Properties predicted by machine learning for real and hypothetical materials (not simulated directly).

crystal & space group & case & theory & remark & result \\
\hline
In$_{0.25}$Ga$_{0.75}$Sb/In$_{0.375}$Al$_{0.5625}$Ga$_{0.0625}$P, coherently strained to (001)-oriented AlP$_{0.25}$Sb$_{0.75}$ & - & - & ML-HSE06 with spin–orbit coupling & this method failed a lab check & conduction band offset ΔE$_c$ (positive if lower in In$_{0.25}$Ga$_{0.75}$Sb) -0.18 eV \\
amorphous Ti47Si40Sr13 oxynitride with 26% N & - & - & ML-HSE06 & a learned potential made the glass & estimated energy gap including band tails 3.24 eV \\
amorphous Ti56Ta28Si16 oxide & - & - & ML-HSE06 & a learned potential made the glass & estimated energy gap including band tails 4.15 eV \\
film of Ag$_3$Sb on AlGaN$_2$(000$\bar{1}$) & - & - & ML-r²SCAN & - & interfacial energy γ 1.88 J/m² \\
NiO$_2$ & P$\bar{3}$m1 & point defect Au$_\text{Ni}$ & an ML model of the study of a defect (r2SCAN+rVV10, against HSE06's band edges) & further charges may be stable & E$_{form}$ (mid-gap Fermi level, growth conditions favoring the defect) 1.74 eV \\
CuIn$_8$O$_8$ & Fm$\bar{3}$m & - & ML-r²SCAN & - & intraband plasma frequency 2.18 eV \\
C$_{15}$H$_{13}$GdO$_3$ & P$\bar{1}$ & - & ML-r2SCAN+rVV10 & - & effective mass of holes 8.6 m_0 \\
non-crystalline Ti–Bi–O (29.4 at.% Ti, 4.8 at.% Bi and 65.9 at.% O) & - & - & ML-r2SCAN+rVV10 & a learned potential made the glass & ΔE$_f$ -3.08 eV per atom \\